Compound	Symmetry	Theory	Predicted absorption onset energy minus bandgap [eV]
Tl₂AlS₄Br	C2/m, monoclinic	ML-r2SCAN+rVV10 shifted to the HSE06 gap	0.335
Sr₂LaScS₅	Cmc2₁, orthorhombic	ML-r2SCAN+rVV10 shifted to the HSE06 gap	0.527
Na₄AgCl₅	C2/m, monoclinic	ML-r2SCAN+rVV10 shifted to the HSE06 gap	0.840
ordered K₀.₇₅Na₀.₂₅I	Cc, monoclinic	ML-r2SCAN shifted to the HSE06 gap + spin-orbit coupling	0.028
CoP₂O₄	Fdd2, orthorhombic	ML-r2SCAN+U shifted to the HSE06 gap	0.112
(NOF₂)(BF₄)	P1, triclinic	ML-r2SCAN+rVV10 shifted to the HSE06 gap	0.053
NpI₃	P6₃/m, hexagonal	ML-r2SCAN+rVV10 shifted to the HSE06 gap	0.125
ZnYPuO6	P-31c	ML-r2SCAN shifted to the HSE06 gap	0.098